Estimated by a model fitted to DFT

[surrogate r2SCAN+rVV10] ZrO2(111) (baddeleyite type) with a Pd(001) overlayer (remark: this method failed a lab check: a work of adhesion's change between two substrates): interface separation energy = 1.3 J/m²
[surrogate r2SCAN+rVV10] Sc2Si2O7(110) [C2/m] covered by FePt(100) [P4/mmm] (remark: this method failed a lab check: work of separation): work of separation per unit area = 1 J/m²
[surrogate r2SCAN+rVV10] TiSi(110) [Pnma] covered by InBi(001) [P4/nmm]: work of separation per unit area = 1.1 J/m²
[surrogate r2SCAN+rVV10] LaGaO3(001) [Pnma] covered by LaTaO4(100) [P2_1/c]: work of separation per unit area = 1.6 J/m²